Surrogate-model predictions

With ML-predicted HSE06, we obtain for Sn substituting for C neighboring interstitial N in 3C-SiC in F-43m (remark: shallow levels aren't counted) a trap level E_t − E_v (+2/+1) of 0.62 eV.
With ML-HSE06, we obtain for Li on Ga's site next to a vacancy of Ga in wurtzite GaN in P63mc (remark: shallow levels aren't counted) a trap level E_t − E_v (-3/-4) of 2.61 eV.
Calculations on Mg substituting for Al neighboring Na substituting for Al in alpha-Al2O3 in R-3c with estimated HSE06 (remark: shallow levels aren't counted) yield a trap level E_t − E_v (+1/0) of 0.72 eV.
With ML-HSE06, we obtain for a missing Si atom neighboring interstitial Cu in low quartz (SiO2) (remark: shallow levels aren't counted) a trap level E_t − E_v (0/-1) of 3.44 eV.
With surrogate HSE06, we obtain for As on O's site next to a vacancy of Mg in MgO in Fm-3m (remark: shallow levels aren't counted) a trap level E_t − E_v (+1/0) of 2.22 eV.
With surrogate HSE06, we obtain for Ag substituting for Hf neighboring S substituting for O in monoclinic HfO2 in P2_1/c (remark: shallow levels aren't counted) a trap level E_t − E_v (-1/-3) of 2.89 eV.
With ML-estimated HSE06, we obtain for La on Al's site next to Li on Al's site in wurtzite AlN in P63mc (remark: shallow levels aren't counted) a trap level E_t − E_v (-1/-2) of 2.09 eV.
With ML-estimated HSE06, we obtain for interstitial Mn neighboring interstitial Ni in monoclinic Ga2O3 (remark: shallow levels aren't counted) a trap level E_t − E_v (+4/+3) of 1.8 eV.